compound & method & remark & result \\
\hline
amorphous Al51Se30W19 & ML-r²SCAN+rVV10 & a learned potential made the glass & Young's modulus 87 GPa \\
amorphous SiO$_2$/HfO$_2$ gate stack with 75% Ca–25% Po oxide dipole layer & ML-r2SCAN meta-GGA & a learned potential made the glass; this method failed a lab check; the HfO2 is largely crystalline & threshold voltage shift -0.982 V \\